These calculated values have been blurred a little, so none is exact.

In the case of P for Si in plane 1 (site 1, with 1 Co and 3 Si as neighbours) at a contact of amorphous Co0.50Si0.50 on Si, sample 2, the ΔE$_{seg}$ (bulk reference) from approximate r2SCAN (VASP, relaxed, k points: 4) is -0.94 eV.
Next is Cl as an interstitial at the interface of Ge on Si(110) (1.59×10¹⁴ per cm²) (remark: another sort of site lies lower), where approximate DFT-r2SCAN puts the energy of an interstitial in Si away from the interface, relative to the main interface site at 0.14 eV.
Approximate HSE06 with spin–orbit coupling barrier height for holes going from In$_{0.3125}$Ga$_{0.6875}$As to ZnSe$_{0.75}$Te$_{0.25}$ for In0.3125Ga0.6875As/ZnSe0.75Te0.25 on InP(110): 0.49 eV.
When SrIn$_{2}$O$_{4}$ (001) [Pnma] with a La$_{2}$O$_{3}$ (0001) [P$\bar{3}$m1] overlayer is treated with approximate r2SCAN+rVV10 with HSE06 band edges, the barrier height for electrons going from SrIn$_{2}$O$_{4}$ to La$_{2}$O$_{3}$ is about 2.29 eV.
When a Σ9(114) GB in W (model 2) with Si replacing the W atom at the expanded site is treated with approximate r2SCAN (VASP, on a learned potential's structure, coarse mesh), the E$_{seg}$ per defect is -0.13 eV.
The short answer is that the approximate PBE0 (0/+) CTL above the VBM for a Na–B defect pair (NaMg–BMg) in MgO is 0.25 eV.
Our approximate PBE0 estimate of the (2-/-) CTL above the VBM for a Si–O defect pair (SiN–ON) in beta-Si$_{3}$N$_{4}$ is about 3.86 eV.
Modelling a C–C defect pair (CO–CO) in bixbyite In$_{2}$O$_{3}$ (Ia$\bar{3}$, #206) (remark: C_O–C_O(+8) is lower with its parts further apart; C_O–C_O(+8) may not be converged; the host may rearrange around C_O(+4); a level of C_O–C_O may be missing) with approximate DFT-HSE06, one finds that the binding energy of the complex ((C$_{O}$-C$_{O}$)$^{8+}$ from C$_{O}^{4+}$ + C$_{O}^{4+}$, energy released on pairing) is about -3.99 eV.
In the case of P3121 BaZnO2(10-10) on P-6c2 BaTiSi3O9(0001), the barrier height for electrons going from BaTiSi$_{3}$O$_{9}$ to BaZnO$_{2}$ from approximate r2SCAN+rVV10 with HSE06 band edges is about 0.1 eV.
With approximate DFT-r2SCAN, the (2-/+) CTL above the VBM for a Zr–C defect pair (ZrHf–CO) in HfO$_{2}$ (Pca2$_{1}$, #29) is 2.56 eV.
When the GaAs/Ge(110) heterointerface is treated with approximate DFT-HSE06, the barrier height for electrons going from Ge to GaAs is about 0.07 eV.
Applied to the C dopant occupying Si site 1 in the film of an a-Ti$_{0.50}$(Si,Ge)0.50-on-Si$_{0.5}$Ge$_{0.5}$ contact (coordination 1 Ti + 1 Ge + 3 Si, sample 12), approximate r2SCAN (VASP, relaxed) gives the electron barrier height shift as -0.14 eV.
